Calculated results with some random noise added

[approximate HSE06] 4H-SiC, nearest-neighbor pair of magnesium at a silicon site and substitutional boron on the silicon sublattice (remark: B_Si–Mg_Si can rearrange into a lower defect): fixed-charge binding energy for B_Si(0) + Mg_Si(+1) → B_Si–Mg_Si(+1) = 0.61 eV
[approximate HSE06] monoclinic HfO2, vacancy on the hafnium site next to a hydrogen atom at an interstitial site (remark: the host may rearrange around v_Hf(-2)): energy released by the reaction v_Hf(-2) + H_i(+1) → v_Hf–H_i(-1) = 2.13 eV
[approximate HSE06] diamond cubic Si [Fd-3m], single Te atom replacing Si paired with an extra C atom between lattice sites at nearest-neighbour distance (remark: the host may rearrange around Te_Si–C_i(0)): energy lowering upon pairing, Te_Si(0) + C_i(0) → Te_Si–C_i(0) = 1.55 eV
[approximate HSE06] HfZrO4 [Pc], C_O-Ti_Hf pair, an ordered alloy (remark: the host may rearrange around C_O–Ti_Hf(+4)): +4/+2 ionization level above the VBM = 2.73 eV
[approximate HSE06] α-Al2O3, C on O's site next to Ti on Al's site: -1/-2 level relative to the VBM = 6.76 eV
[approximate HSE06] wurtzite AlN, Zn occupying one Al site paired with a vacancy on the Al sublattice at nearest-neighbour distance (remark: Zn_Al–v_Al can rearrange into a lower defect): transition level above valence band (-1/-2) = 2.38 eV
[approximate HSE06] wurtzite GaN, complex of In replacing a Ga atom and the N vacancy: transition level below conduction band (+3/+2) = 2.91 eV
[approximate r2SCAN] bixbyite In2O3, Br atom at an interstitial site with charge -1 (remark: In r2SCAN a form with the displaced host atom further from the guest, or the host further rearranged, lies up to 0.3 eV below the lowest compact form): migration enthalpy (in all three dimensions) = 1.78 eV
[approximate HSE06] zinc-blende GaAs, first-neighbour pair formed by the Sn-on-Ga substitution and the Ga monovacancy (remark: Sn_Ga–v_Ga can rearrange into a lower defect; v_Ga can rearrange into a lower defect): complex binding energy, Sn_Ga(+1) + v_Ga(-3) → Sn_Ga–v_Ga(-2) = 1.23 eV
[approximate HSE06] monoclinic ZrO2 [P21/c], La_Zr substitutional defect paired with Nb substituting for Zr at nearest-neighbour distance: binding energy at E_F = mid-gap = 0.34 eV
[approximate HSE06] β-Ga2O3, Be on the Ga sublattice paired with one Ga atom in an interstitial position at nearest-neighbour distance (remark: Be_Ga–Ga_i(+2) has rearranged away from the named sites; the host may rearrange around Be_Ga–Ga_i(0); at or just beyond a band edge in HSE06): +2/0 thermodynamic level (from VBM) = 3.79 eV